Estimates, from a fitted model

Each compound, then its ML-estimated bandgap [eV]
Nb$_3$Ag$_3$SeO$_8$: 1.90
RbCdSiO3F: 5.06
Ag$_8$Al$_2$O$_7$: 1.89
Rb0.3Cs1.7KBiCl6 (space group Fm-3m): 3.32
Mn3Cu2As4SnO16: 2.24
Sc(CuTe)$_3$: 0.22
Ga$_{0.97}$B$_{0.03}$V$_3$O$_9$: 2.48
Na$_{0.08}$K$_{1.92}$AgBr$_2$I: 3.36
HgRb₂SeSnTe₃: 1.18
Rb3Pr2.97Gd0.03P4S16: 3.13
orthorhombic Sr$_2$Mn$_{0.05}$Zn$_{0.95}$S$_5$ (space group Pnma): 2.30
Sr$_2$SbN$_3$: 1.82
K$_2$Ta$_{0.15}$Nb$_{0.85}$AgSe$_4$: 2.09
Sr$_2$Ca(NdO$_3$)$_2$: 5.03
Al$_2$BAs$_3$O$_{12}$: 5.76
NbIn10Cl3O16: 3.60
Li$_2$In$_2$Sn$_{0.08}$Ge$_{0.92}$Se$_6$: 2.27
RbEuGeS4: 1.74
ZnDy$_2$Se$_4$: 1.83
Rb$_2$Te$_4$HgGe: 1.07
La$_2$Ga$_{0.33}$SbS$_{4.97}$O$_{0.03}$: 1.88
Na$_3$CaMg$_3$FeF$_{14}$: 4.86
C$_{0.7}$N$_{0.3}$: 3.33
Cs2HgGe3Se8: 2.17
Rb$_2$CaV$_2$Te$_{11}$: 0.59
La$_2$P$_{2.88}$As$_{0.12}$N$_7$: 4.11
RuAs$_4$: 0.31
Ba$_{0.4}$Ca$_{0.6}$H$_2$O$_2$: 5.96
Na$_{0.97}$Rb$_{0.03}$MnSe$_2$: 1.11
CeBi0.06Sb0.94S2H2: 1.31
PbTe$_{0.4}$Zr$_{0.1}$O$_{0.35}$S$_{0.15}$: 0.62
YCrS4: 1.29